Calculated results with some random noise added

approximate hybrid DFT (HSE06) run on gallium nitride, Si_Ga-Zn_Ga associate finished: pairing energy for Si_Ga⁺¹ + Zn_Ga⁻¹ ⇌ (Si_Ga-Zn_Ga)⁰ (positive if bound) = 0.82 eV
approximate hybrid DFT (HSE06) run on alpha-Al2O3 (R-3c), C on O's site next to a vacancy of O finished: pairing energy for C_O⁰ + V_O⁺² ⇌ (C_O-V_O)⁺² (positive if bound) = 0.85 eV